ML estimates for known or invented materials.

1. NH4In4I5 in P-4: ML-r2SCAN static dielectric constant κ 21.3
2. sodium bismuth sulfide (NaBi3S5) in P-1: ML-r2SCAN and r2SCAN+rVV10 static dielectric constant κ 76
3. Mn3B7HO13 in F-43c: ML-r2SCAN+U and HSE06 static dielectric constant κ 8.5
4. Cs4Fe4I3BrO24 in P-1: ML-HSE06 static dielectric constant κ 9.5